Surrogate-model predictions

Within ML-estimated r2SCAN+rVV10, NaHF2(01-12) [R-3m] covered by CaMoO4(001) [I41/a] is found to have a work of separation of 0.47 J/m².
Pnnm InS(101) on P63/mmc K3Bi(10-10) was studied in ML-estimated r2SCAN+rVV10, where its work of separation equals 0.8 J/m².
CaWO4(101) [I41/a] covered by Ca2ZnN2(110) [I4/mmm] was studied in ML-estimated r2SCAN+rVV10, where its work of separation equals 1.1 J/m².
Within ML-estimated r2SCAN+rVV10, Fe4N(110) [Pm-3m] covered by Ti2InN(0001) [P63/mmc] is found to have a work of separation of 4.73 J/m².
Within ML-estimated r2SCAN+rVV10, ZnS(100) [F-43m] covered by SmRh(100) [Pm-3m] (remark: this method failed a lab check: work of separation) is found to have a work of separation of 2.4 J/m².
Within ML-estimated r2SCAN+rVV10, Mg(10-11) [P63/mmc] covered by Ru(0001) [P63/mmc] is found to have a work of separation of 3.07 J/m².
Within ML-estimated r2SCAN+rVV10, GaAs(110) [F-43m] covered by CdZnTe2(100) [P-4m2] [zincblende (110)] is found to have a work of separation of 0.47 J/m².
AlB2(10-11) [P6/mmm] covered by YPt3(110) [Pm-3m] was studied in ML-estimated r2SCAN+rVV10, where its work of separation equals 4.1 J/m².